Machine-learning estimates, not calculations

the VB(010)/FeF$_2$(101) interface was studied in surrogate r2SCAN+rVV10 (remark: this method failed a lab check: work of separation), where its work of separation equals 2.6 J/m².
Within surrogate r2SCAN+rVV10, the TiC(100)/PrN(100) interface (remark: this method failed a lab check: work of separation) is found to have a work of separation of 1.2 J/m².
Pm-3m SmRh(110) on Fm-3m Cu(111) was studied in surrogate r2SCAN+rVV10, where its work of separation equals 2.9 J/m².
Within surrogate r2SCAN+rVV10, the AlP(110)/Li$_2$AgSb(110) interface is found to have a work of separation of 0.8 J/m².
Fm-3m Pd(100) on Cmce Bi2TeO6(110) was studied in surrogate r2SCAN+rVV10 (remark: this method failed a lab check: work of separation), where its work of separation equals 1.8 J/m².
the bcc W(110)/KMgF$_3$(110) interface was studied in surrogate r2SCAN+rVV10 (remark: this method failed a lab check: work of separation), where its work of separation equals 0.7 J/m².
Within surrogate r2SCAN+rVV10, Pmmn Ag3Sn(001) on Pnnm RuAs2(101) (remark: this method failed a lab check: work of separation) is found to have a work of separation of 1.8 J/m².
the TlInS$_2$(0001)/PbI$_2$(0001) [4H polytype] interface was studied in surrogate r2SCAN+rVV10, where its work of separation equals 0.2 J/m².
Within surrogate r2SCAN+rVV10, Ni(111) on WO2(111) (tugarinovite structure) (remark: this method has passed no lab check, and failed one on pairs that react) is found to have a work of separation of 2.2 J/m².
the Pt(100)/Bi$_2$Se$_3$(0001) interface was studied in surrogate r2SCAN+rVV10 (remark: this method failed a lab check: work of separation), where its work of separation equals 1.5 J/m².
Within surrogate r2SCAN+rVV10, the K$_2$O(111)/Ba$_2$PCl(0001) interface is found to have a work of separation of 0.3 J/m².
the Ti$_5$Si$_3$(10-10)/NiCl$_2$(0001) interface was studied in surrogate r2SCAN+rVV10 (remark: this method failed a lab check: work of separation), where its work of separation equals 0.7 J/m².
Within surrogate r2SCAN+rVV10, P42/mnm IrO2(110) on Fm-3m Ag(100) is found to have a work of separation of 1.8 J/m².
the LaInO$_3$(100)/monoclinic HfO$_2$(10-1) interface was studied in surrogate r2SCAN+rVV10, where its work of separation equals 1.6 J/m².
Within surrogate r2SCAN+rVV10, the ThN(100)/trigonal La$_2$O$_3$(01-11) interface (remark: this method failed a lab check: work of separation) is found to have a work of separation of 1.6 J/m².
Fm-3m CaSe(100) on Fm-3m CoO(100) was studied in surrogate r2SCAN+rVV10, where its work of separation equals 0.6 J/m².
the Au(111)/ScPt$_3$(100) interface was studied in surrogate r2SCAN+rVV10, where its work of separation equals 3.2 J/m².
Within surrogate r2SCAN+rVV10, the HoRh(111)/cubic La(111) interface is found to have a work of separation of 2.8 J/m².
the Ta$_3$Al$_2$C(110)/K$_3$AuO(110) interface was studied in surrogate r2SCAN+rVV10 (remark: this method failed a lab check: work of separation), where its work of separation equals 1.8 J/m².
Within surrogate r2SCAN+rVV10, the LiZnN(110)/AlF$_3$(10-14) interface is found to have a work of separation of 1.8 J/m².
Within surrogate r2SCAN+rVV10, R-3c LaCuO3(01-12) on Fm-3m NaCl(110) (remark: this method failed a lab check: work of separation) is found to have a work of separation of 0.7 J/m².
Within surrogate r2SCAN+rVV10, C2/c NdB3O6(10-1) on P213 ZrOS(100) is found to have a work of separation of 1.4 J/m².
Within surrogate r2SCAN+rVV10, Al3Sc(111) on NiSi(210) (MnP structure) (remark: this method has passed no lab check, and failed one on pairs that react) is found to have a work of separation of 2.7 J/m².
Within surrogate r2SCAN+rVV10, Fm-3m PtIn2(110) on I-42d CuAlSe2(110) (remark: this method failed a lab check: work of separation) is found to have a work of separation of 0.9 J/m².